Estimated by a model fitted to DFT

Task: estimate the ML-estimated HSE06 result for the Zr vacancy next to Al incorporated on the Zr sublattice in monoclinic ZrO2 (remark: shallow levels aren't counted).
Answer: transition level below conduction band (0/-1) 4 eV